Compound & Space group & Method & Remark & Result \\
\hline
CaYSc2Ge2 & C2 & ML-r²SCAN & - & plasma energy 1.5 eV \\
double-layer SrCl2(H2S)2 & - & ML-r2SCAN+rVV10 & this method failed a lab check & work of separation W_sep 0.36 J/m2 \\